Estimates for ideal, clean interfaces

Compound; Functional; Remark; Result
VIr3 (110)/TiSi2 (021) (Cmcm) stack; ML-predicted r2SCAN+rVV10; -; interface separation energy 5.25 J m-2
TaSe3 (001)/ScAlO3 (100) stack; ML-predicted r2SCAN+rVV10; this method failed a lab check: work of separation; interface separation energy 0.63 J m-2
ScRh3 (110)/body-centered cubic W (110) stack; ML-predicted r2SCAN+rVV10; -; interface separation energy 5.39 J m-2
Pb (001) coating on TiAl-terminated Ti3AlC (001); ML-predicted r2SCAN+rVV10; this method has passed no lab check, and failed one on pairs that react; work of interfacial separation per unit area 1.6 J m-2
Nb3Pt (110)/Rh2O3 (001) stack; ML-predicted r2SCAN+rVV10; this method failed a lab check: work of separation; interface separation energy 5.33 J m-2
Fm-3m ScAs(100) on P-3m1 PtSe2(0001); ML-predicted r2SCAN+rVV10; -; interface separation energy 0.45 J m-2
Pm-3m ZrRu(111) on Fm-3m Pd(111); ML-predicted r2SCAN+rVV10; -; interface separation energy 4.37 J m-2
P63/mmc Os(10-10) on Pna21 ZnSiN2(010); ML-predicted r2SCAN+rVV10; this method failed a lab check: work of separation; interface separation energy 2.52 J m-2
LaZn (110)/YPt2 (110) stack; ML-predicted r2SCAN+rVV10; -; interface separation energy 3 J m-2
Fd-3m PrPt2(110) on Pm-3m YZn(100); ML-predicted r2SCAN+rVV10; -; interface separation energy 3.47 J m-2
Bi2SiO5 (100)/Ba3SiO5 (110) stack; ML-predicted r2SCAN+rVV10; -; interface separation energy 1.78 J m-2
InSe (0001) (P63/mmc)/SrMg2N2 (10-11) stack; ML-predicted r2SCAN+rVV10; -; interface separation energy 0.42 J m-2